These calculated values have been blurred a little, so none is exact.

Entry for Cuᵢ migration in bulk 2H-WS₂ (+1 charge state): approximate DFT-r2SCAN migration energy barrier Em parallel to the (0 0 1) plane = about 0.0 eV.
Entry for the Al-B pair (Al(Mg)–B(Mg)) in periclase (MgO) (remark: Al_Mg–B_Mg can rearrange into a lower defect): approximate DFT-r2SCAN metastable (+/0) charge transition level above the VBM = about 4.49 eV.
The approximate dielectric-dependent hybrid with spin–orbit coupling ΔEv (first layer relative to the second layer) for the junction between BaZrO₃ and Sr₀.₅Pb₀.₅HfO₃ on a (001) Sr₀.₅Pb₀.₅HfO₃ substrate is -1.3 eV.
For reference, the approximate r2SCAN (VASP, on a learned potential's structure, cutoff ev: 450, mesh ang: 32) E_seg per defect for the S-segregated Σ5(310) boundary in Cu (interstitial position 1) is about -0.6 eV.
Property: (-/2-) charge transition level above the VBM; system: Au on Si's site next to In on Si's site in diamond cubic Si (Fd-3m); approximate DFT-HSE06 value: about 1.1 eV.
With exchange and correlation described by approximate DFT-HSE06, the energy on the Ga site in the fourth atomic layer of In₀.₅Ga₀.₅P relative to the main interface site for Cd replacing Al, Ga or In at the interface of In₀.₅Al₀.₅P grown on (001) In₀.₅Ga₀.₅P (2D concentration of 1.55×10¹⁴ atoms per cm²) is 0.0 eV.
Next is the junction between Zn₀.₉₃₇₅Mg₀.₀₆₂₅S₀.₂₅Se₀.₆₂₅Te₀.₁₂₅ and Hg₀.₂₅Zn₀.₇₅S on a (001) ZnSe substrate, where approximate HSE06 with spin–orbit coupling puts the ΔEv (first layer relative to the second layer) at 0.33 eV.
Approximate DFT-HSE06 ΔE_seg (Al₀.₂₅Ga₀.₇₅As bulk → interface) for substitutional Ge on the Al or Ga site at the Al₀.₂₅Ga₀.₇₅As/GaAs(001) heterointerface (2D concentration of 1.56×10¹⁴ atoms per cm²): -0.03 eV.
With exchange and correlation described by approximate DFT-r2SCAN, the ΔE_seg (In₀.₅Al₀.₅As bulk → interface) for Fe in place of Al or In at the interface of In0.5Al0.5As on InP(001) (1.43×10¹⁴ per cm²) is about -0.1 eV.
The approximate DFT-r2SCAN value of the Eb(sol–vac) (attraction positive) for diffusion of Ti-site Re via Ti vacancies in hcp Ti is 0.2 eV.
The work of separation W_sep for SrMg₂Bi₂ (0001) on a SrHfO₃ (010) substrate, according to approximate r2SCAN+rVV10, is about 1.21 J/m².
[approximate DFT-HSE06] The E_seg (from bulk Si) for Sn in place of Ge or Si at the interface of Ge on Si(110) (1.59×10¹⁴ per cm²) is 0.05 eV.
Evaluating the (+/0) charge transition level above the VBM for the B-P pair (B(C)–P(Si)) in β-SiC with approximate DFT-r2SCAN gives about 0.3 eV.
